Within ML-r2SCAN, Mg2ZrSn2S8 (P212121, no. 19) is found to have a G-modulus of 24.7 GPa.

ZrSrAs (I4/mmm, no. 139) was studied in ML-r2SCAN, where its electron-phonon resistivity at 300 K equals 51 μΩ-cm.

Within ML-r2SCAN, MnSe2 (P42/mnm) is found to have an orientation-averaged linear expansion coefficient α(300 K) of 12.8 ppm/°C.

Within ML-r²SCAN+rVV10 with HSE06 band edges, AgSbF6 (100) (Ia-3) on top of BaSi2O5 (100) (Pnma) is found to have a ΔE_v (AgSbF6 relative to BaSi2O5) of -0.55 eV.

Within ML-r²SCAN+rVV10 with HSE06 band edges, a PdCu3 (110) (Pm-3m) contact to B (11-20) (R-3m), coincidence cell 3 (remark: this method failed a lab check) is found to have an E_c − E_F at the interface of 1.96 eV.

Ti in Pd at 550 K was studied in ML-r2SCAN, where its grain-boundary segregation free energy ΔG_seg equals -0.02 eV.

Mo2SeSO12 (R-3m, no. 166) was studied in ML-r²SCAN+U, where its bulk modulus B_0 equals 69 GPa.

Within ML-r2SCAN, Ti2Al21B6 (Fm-3m, no. 225) (remark: without LO-TO splitting) is found to have a top zone-centre optical mode of 638 cm-1.

Within ML-r2SCAN, the (12-30) surface of Hf6PtAlP (P-6) is found to have an E_surf of 2.08 J/m².

Within ML-r2SCAN, Y2CrBi2 (P4/mbm, no. 127) is found to have a predicted electronic band gap of 0.00 eV.

Within ML-r²SCAN+U, AgNiFeSnO5 (Cmc21, no. 36) is found to have a valence-band hole effective mass of 4.2 m_0.

Within ML-r²SCAN+D3, Ga0.05Ge0.51Te0.33Se0.11 glass (remark: a learned potential made the glass) is found to have a formation energy of -0.01 eV atom⁻¹.

Within ML-r²SCAN with hybrid band edges, the GaN/Zr0.7Ga0.3O1.85 interface (remark: a learned potential made the glass; this method failed a lab check) is found to have a ΔE_c (Zr0.7Ga0.3O1.85 relative to GaN) of 1.43 eV.

Within ML-r²SCAN with HSE06 band edges, a WN/6H-SiC (000-1) Schottky contact (remark: this method failed a lab check) is found to have an E_c − E_F at the interface of 1.10 eV.

Within ML-r2SCAN, YCu6Zn4 (P-6m2, no. 187) is found to have a bare plasma frequency ω_pl of 5.82 eV.

Mg4Sc2InPd6 (Cmcm, no. 63) was studied in ML-r2SCAN, where its electron-phonon resistivity at 300 K equals 14.9 μΩ-cm.